Machine-learning estimates (not simulated directly)

We ran ML-r²SCAN with HSE06 band edges on 4H-SiC(000-1) contacted by TiOs (remark: this method failed a lab check) and found that its electron barrier is 1.7 eV.

When YIr on ZnTe(001) is calculated with ML-r²SCAN with HSE06 band edges (remark: this method failed a lab check), the electron barrier is 0.8 eV.

When RhGe on β-Ga2O3(-201) is calculated with ML-r²SCAN with HSE06 band edges (remark: this method failed a lab check), the electron barrier is 0.6 eV.

When diamond(110) contacted by NiSi2 is calculated with ML-r²SCAN with HSE06 band edges (remark: this method failed a lab check), the electron barrier is 4.4 eV.

We ran ML-r²SCAN with HSE06 band edges on c-BN(001) contacted by IrSi (remark: this method failed a lab check) and found that its electron barrier is 3.3 eV.

When GaN(10-10) contacted by VPd3 is calculated with ML-r²SCAN with HSE06 band edges (remark: this method failed a lab check), the electron barrier is 0.9 eV.

When 3C-SiC(001) contacted by Rh2P is calculated with ML-r²SCAN with HSE06 band edges (remark: this method failed a lab check), the electron barrier is 0.6 eV.

When LaSn3 on 6H-SiC(000-1) is calculated with ML-r²SCAN with HSE06 band edges (remark: this method failed a lab check), the electron barrier is 2.3 eV.

When Ge(110) contacted by Sc is calculated with ML-r²SCAN with HSE06 band edges (remark: this method failed a lab check), the electron barrier is 0.5 eV.

When ZnO(000-1) contacted by TiPt3 is calculated with ML-r²SCAN with HSE06 band edges (remark: this method failed a lab check), the electron barrier is 0.6 eV.

When TiC on GaN(000-1) is calculated with ML-r²SCAN with HSE06 band edges (remark: this method failed a lab check), the electron barrier is 0.1 eV.

We ran ML-r²SCAN with HSE06 band edges on LaPd3 on Si(001), with segregated Sb (remark: this method failed a lab check) and found that its electron barrier is 0.4 eV.